Machine-learning estimates, not calculations

We ran ML-DFT-HSE06 on the Li<sub>Ga</sub>–C<sub>As</sub> pair in GaAs and found that its binding energy of the complex for C<sub>As</sub><sup>-1</sup> + Li<sub>Ga</sub><sup>0</sup> -> (C<sub>As</sub>–Li<sub>Ga</sub>)<sup>-1</sup> (energy released on pairing) is 0.16 eV.
We ran ML-DFT-r2SCAN on arsenic hopping between interstitial positions in θ-Al<sub>2</sub>O<sub>3</sub> (C2/m) (charge state +3) and found that its migration barrier is 1.12 eV.
We ran ML-predicted DFT-HSE06 on Be on Si's site next to F on O's site in HfSiO4 (I41/amd) (remark: shallow levels aren't counted) and found that its (-1/-3) thermodynamic transition level above the valence band edge is 6.92 eV.
We ran ML-predicted DFT-HSE06 on the Be<sub>i</sub>–Al<sub>Zr</sub> pair in monoclinic ZrO<sub>2</sub> (remark: shallow levels aren't counted) and found that its (+2/+1) thermodynamic transition level above the valence band edge is 0.3 eV.
When a vanadium interstitial defect neighboring a phosphorus dopant on a germanium site in argutite (GeO<sub>2</sub>) is calculated with ML-estimated DFT-HSE06 (remark: shallow levels aren't counted), the (+3/+2) thermodynamic transition level above the valence band edge is 1.97 eV.
When the V<sub>Ga</sub>–V<sub>Ga</sub> pair in GaN is calculated with ML-DFT-HSE06, the binding energy of the complex for neutral pair from neutral constituents (energy released on pairing) is 1.22 eV.
When ruthenium hopping between interstitial positions in polar orthorhombic HfO<sub>2</sub> (Pca2<sub>1</sub>) (charge state +1) is calculated with ML-estimated DFT-r2SCAN, the migration barrier is 2.46 eV.
We ran ML-predicted DFT-HSE06 on the H<sub>i</sub>–Ca<sub>Zn</sub> pair in zinc blende ZnS (remark: shallow levels aren't counted) and found that its (+1/-1) thermodynamic transition level below the conduction band edge is 1.15 eV.